Estimates, from a fitted model

# ML-estimated band gap [electron volts]; ML-estimated high-frequency relative permittivity
Mg5.6GaSn0.4O8: 5.76, 3.04
Bi4Hg3TlYTe11: 0.39, 20.8
Fe3LaCa2H13: 1.81, 5.9
Cr7SmRb2Se13: 0.73, 8.9
AgLa2CsSe4: 2.02, 5.8
Mg0.27Mn0.73SiN2: 3.74, 4.77
GaSbSO6: 4.42, 3.47
NaLu(SeO3)2: 5.16, 3.15
Cu0.892Ga4.9527Al0.5503Se7.605 (space group P-42m, no. 111): 1.92, 6.7
Zn4.45GaSn0.55O7: 3.05, 3.65
EuTl2SiSe4: 1.73, 7.2
Rb3Pr0.9La0.1Cl6: 6.10, 2.48
Sr0.996Mo0.004O: 5.00, 3.45
Eu0.95Sr0.05H2: 1.83, 6.5
Ag3Tb2Te5Tl: 0.90, 10.6
Ca0.05Eu0.95Mg2Bi2: 0.28, 12.0